# Values estimated by a neural network for materials that may not exist (not calculations)

Ca₂TiReO₆ (No. 14) was studied in ML-r2SCAN, where its E_f equals -2.88 eV/atom.